Estimated by a model fitted to DFT

We ran ML-estimated r2SCAN+rVV10 on a film of Mo2N(001) [I41/amd] on SrZn2P2(0001) [P-3m1] (remark: this method failed a lab check: work of separation) and found that its work of separation is 1.6 J/m2.
When P4/mmm NbIr(101) on I41/amd HfSiO4(110) is calculated with ML-estimated r2SCAN+rVV10 (remark: this method failed a lab check: work of separation), the work of separation is 1.7 J/m2.
When a film of Ta2Ni(211) [I4/mcm] on PtTe(0001) [R-3m] is calculated with ML-estimated r2SCAN+rVV10, the work of separation is 2.3 J/m2.
We ran ML-estimated r2SCAN+rVV10 on a film of MoO2(100) [P42/mnm] on Ru7B3(0001) [P63mc] and found that its work of separation is 2.4 J/m2.
When a film of Na(110) [Im-3m] on LaSeF(10-12) [P63/mmc] is calculated with ML-estimated r2SCAN+rVV10 (remark: this method failed a lab check: work of separation), the work of separation is 0.7 J/m2.
When Im-3m Li(110) on Pnma SrZrO3(010) is calculated with ML-estimated r2SCAN+rVV10 (remark: this method failed a lab check: work of separation), the work of separation is 1.1 J/m2.
We ran ML-estimated r2SCAN+rVV10 on P63/mmc TaS2(0001) on R-3m PdCoO2(01-15) and found that its work of separation is 1.4 J/m2.
We ran ML-estimated r2SCAN+rVV10 on C2/m Nb2Se(001) on Im-3m Mo(100) and found that its work of separation is 2.7 J/m2.